Neural-network predictions

[ML-r²SCAN] amorphous Y67Te33 oxynitride with 52% N (remark: a learned potential made the glass): static dielectric constant ε_0 = 21.8
[ML-r²SCAN] amorphous silicon magnesium germanium oxide (Mg/(Si+Mg+Ge) = 0.28, Ge/(Si+Mg+Ge) = 0.11) (remark: a learned potential made the glass): static dielectric constant ε_0 = 5.77